Approximate values from a learned model (not first-principles results):

ML-r2SCAN+rVV10 with HSE06 band edges run on Ti3SiC2(0001) [P63/mmc] on a BaTe(100) [Fm-3m] substrate (remark: this method failed a lab check) finished: n-SBH = -0.1 eV
ML-r2SCAN+rVV10 with HSE06 band edges run on Zr2Se(010) [Pnnm] on a Ba3Nb2O8(01-12) [R-3m] substrate (remark: this method failed a lab check) finished: n-SBH = 1.3 eV
ML-r2SCAN+rVV10 with HSE06 band edges run on TaAs2(20-1) [C2/m] on a CaTiO3(010) [Pnma] substrate (remark: this method failed a lab check) finished: n-SBH = 0.6 eV
ML-r2SCAN+rVV10 with HSE06 band edges run on Im-3m Mo(110) on F-43m ZnS(110), fit 2 (remark: this method failed a lab check) finished: n-SBH = 0.8 eV
ML-r2SCAN+rVV10 with HSE06 band edges run on RuB2(110) [Pmmn] on a BaSrTi2O6(110) [I4mm] [perovskite (100)] substrate (remark: this method failed a lab check) finished: n-SBH = 0.3 eV
ML-r2SCAN+rVV10 with HSE06 band edges run on TaN(100) [Fm-3m] on a ScNbO4(010) [P2/c] substrate (remark: this method failed a lab check) finished: n-SBH = 0.6 eV
ML-r2SCAN+rVV10 with HSE06 band edges run on ScRh3(100) [Pm-3m] on a ZnTe(110) [F-43m] substrate (remark: this method failed a lab check) finished: n-SBH = 1.0 eV
ML-r2SCAN+rVV10 with HSE06 band edges run on C2/m Nb6C5(11-1) on I4/mmm Ba2SnO4(001) (remark: this method failed a lab check) finished: n-SBH = 0.5 eV